Learned estimates of DFT results for known or invented materials:

When the Pnma YF₃(010)/P6₃/mmc SrIn₂P₂(101̄0) interface is calculated with ML-r2SCAN+rVV10, the shortest film–substrate distance is 2.3 Å.